Surrogate-model predictions

1. orthorhombic SrNbO3 (101) with a tetragonal ZrS (001) overlayer: ML-r2SCAN+rVV10 work of separation 1.08 J/m2
2. L12 VRh3 (100) with a cubic MgAu (100) overlayer: ML-r2SCAN+rVV10 work of separation 3.24 J/m2